crystal, space group, case, method, remark, result
MgTa/amorphous SiO2 interface, -, -, ML-r2SCAN meta-GGA, a learned potential made the glass; this method failed a lab check, gate electrode EWF 3.36 eV
AgAu4Ge, Amm2, (001) facet, ML-r2SCAN meta-GGA, -, r²SCAN adsorption energy of H 0.16 eV
I4/mmm Ba4As2O(001) on F-43m AlAs(100), -, -, ML-r²SCAN+rVV10 with HSE06 band edges, -, ΔEv (film relative to the substrate) 0.40 eV
amorphous Si47B33P20 oxide, -, -, ML-r²SCAN+rVV10, a learned potential made the glass, E-modulus 48.2 GPa